* Na₂Sn₃Se₄ (sodium tin selenide) [P1̄]: ML-r2SCANh predicted Eg (with SOC) 1.36 eV
* CaGa2Zn [R-3m]: ML-r²SCAN ε2 at 633 nm 26.1
* Na₂Pt₃Ga intermetallic [R3̄m]: ML-r²SCAN imaginary dielectric function ε2 (interband only) at 5 eV 4.15
* YCrB4-type AlB₄Tm: ML-r²SCAN stiffness coefficient c13 38 GPa
* Ca₇Mg₇In₃₆Ag₃ intermetallic [Pnnm]: ML-r²SCAN localized surface plasmon resonance quality factor −ε1/ε2 at 633 nm 0.88
* Mg₂Si (110) (Fm3̄m) covered by Sb₂Se₃ (100) (Pnma): ML-r2SCAN+rVV10 with HSE06 band edges conduction band offset (Sb₂Se₃ relative to Mg₂Si) -0.01 eV
* ZnLu2O4 [Pnma]: ML-HSE electronic polarizability αe 10.7 Å³ per formula unit
* Tl2HfW3O12 [R-3m]: ML-r²SCAN energy spacing of the two uppermost valence bands 0.001 eV
* ZrRh₄Zn₂Ge (zirconium rhodium zinc germanide) [P4̄2m]: ML-r²SCAN R at the reflectance dip 47.6 %
* Mg₂Ni₃Bi₆O₁₃ (magnesium nickel bismuth oxide) [P1̄]: ML-r2SCAN+U S-wave velocity VS 2.10 km s⁻¹
* Al₅As₃S₃(100) surface [Pmm2]: ML-r²SCAN predicted forbidden gap width at the crystal surface 1.42 eV
* Na₂V₃Br₈ (sodium vanadium bromide) [R3̄m]: ML-r2SCAN+U+rVV10 shifted to the HSE06 gap refractive-index anisotropy at 589 nm 0.037
* In₁₅Fe₁₄N₅ (indium iron nitride) [Pnnm]: ML-r²SCAN plasma frequency along the direction where it is highest 2.66 eV
* Zn₃CrN₄ (zinc chromium nitride) [Pmn2₁]: ML-r²SCAN F_vib(600 K) -37 meV per atom
* Sc₂Ni₆Li intermetallic [Fm3̄m]: ML-r²SCAN spin polarization of the density of states at the Fermi level -58 %
* GeMg₄Si [R3̄m], at 300 K: ML-r²SCAN lattice thermal conductivity 7.4 W/(m K)